Machine-learning estimates, not calculations

We ran estimated r²SCAN+rVV10 on P63mc MoN(11-20) on P63mc AlN(11-20) (remark: this method failed a lab check: work of separation) and found that its ideal work of separation (W_sep) is 2.97 J/m². We ran estimated r²SCAN+rVV10 on ZrTe(10-11) grown on HfH₂(112) and found that its ideal work of separation (W_sep) is 2.38 J/m². When LaCuOSe(100) grown on ZnSnF₆(01-12) is calculated with estimated r²SCAN+rVV10, the ideal work of separation (W_sep) is 0.63 J/m². We ran estimated r²SCAN+rVV10 on the Y(0001)/NbB(010) interface (remark: this method has passed no lab check, and failed one on pairs that react) and found that its separation work is 3.35 J/m². When LaCd(100) grown on α-W(110) is calculated with estimated r²SCAN+rVV10, the ideal work of separation (W_sep) is 2.89 J/m². We ran estimated r²SCAN+rVV10 on Zn(10-10) grown on MgV₂O₆(10-1) (remark: this method failed a lab check: work of separation) and found that its ideal work of separation (W_sep) is 0.65 J/m². When Co₂B(101) grown on K₂PdCl₄(111) is calculated with estimated r²SCAN+rVV10 (remark: this method failed a lab check: work of separation), the ideal work of separation (W_sep) is 1.22 J/m². When P63/mmc Zr(0001) on I4/mcm Co2B(101) is calculated with estimated r²SCAN+rVV10, the ideal work of separation (W_sep) is 4.72 J/m². When Cu₁₅Si₄(100) grown on TiSi(210) is calculated with estimated r²SCAN+rVV10, the ideal work of separation (W_sep) is 2.73 J/m². We ran estimated r²SCAN+rVV10 on I4/mmm Pt2Si(101) on P-31m Li2ZrF6(10-10) (remark: this method failed a lab check: work of separation) and found that its ideal work of separation (W_sep) is 0.36 J/m². When Sr(001) on CoSi(001) (FeSi structure) is calculated with estimated r²SCAN+rVV10 (remark: this method has passed no lab check, and failed one on pairs that react), the separation work is 2.08 J/m². When Pnnm CuSe2(001) on P-62m Pt2Ge(10-11) is calculated with estimated r²SCAN+rVV10, the ideal work of separation (W_sep) is 1.52 J/m². We ran estimated r²SCAN+rVV10 on ScAl₃(100) grown on PbBr₂(001) (remark: this method failed a lab check: work of separation) and found that its ideal work of separation (W_sep) is 0.74 J/m². When cubic C(100) grown on TaRuSb(110) is calculated with estimated r²SCAN+rVV10, the ideal work of separation (W_sep) is 4.32 J/m². When TiO₂(112) [I4₁/amd] grown on BaTe(100) is calculated with estimated r²SCAN+rVV10, the ideal work of separation (W_sep) is 0.45 J/m². When Fddd TiGe2(010) on P4/nmm ZrSiSe(001) is calculated with estimated r²SCAN+rVV10, the ideal work of separation (W_sep) is 0.57 J/m². We ran estimated r²SCAN+rVV10 on YbIn(111) grown on IrO₂(110) and found that its ideal work of separation (W_sep) is 3.32 J/m². When Fe(100) grown on BaSnF₆(11-20) is calculated with estimated r²SCAN+rVV10 (remark: this method failed a lab check: work of separation), the ideal work of separation (W_sep) is 0.61 J/m². When F-43m BAs(111)B on P63mc InN(0001)B is calculated with estimated r²SCAN+rVV10, the ideal work of separation (W_sep) is 3.43 J/m². We ran estimated r²SCAN+rVV10 on P63/mmc CuS(0001) on P-1 Te3SeO8(001) (remark: this method failed a lab check: work of separation) and found that its ideal work of separation (W_sep) is 0.49 J/m². We ran estimated r²SCAN+rVV10 on Fm-3m Al(110) on I41md TaP(001) and found that its ideal work of separation (W_sep) is 3.57 J/m². When the Pd(001)/OsB₂(110) interface is calculated with estimated r²SCAN+rVV10 (remark: this method has passed no lab check, and failed one on pairs that react), the separation work is 4.09 J/m². We ran estimated r²SCAN+rVV10 on R-3m Bi4Se3(0001) on Fm-3m KF(100) (remark: this method failed a lab check: work of separation) and found that its ideal work of separation (W_sep) is 0.2 J/m². When NaBiO₃(0001) grown on CdTe(111)B is calculated with estimated r²SCAN+rVV10, the ideal work of separation (W_sep) is 0.61 J/m².